ML estimates for materials that may not exist.

[an ML model of a learned potential] amorphous Si64Sr22Mg14 oxide: mass density ρm = 2.9 g/cm3
[an ML model of a learned potential] melt-quenched amorphous aluminum silicon lanthanum oxide (Al0.5Si0.44La0.06O1.72): mass density ρm = 2.8 g/cm3